Formula & Method & Remark & Modulus of elasticity [GPa] \\
\hline
Fe–Zr–Ni metallic glass (65 at.% Fe, 25 at.% Zr and 10 at.% Ni) & ML-r²SCAN & a learned potential made the glass; the modulus is about 15% above a fully relaxed glass's & 114 \\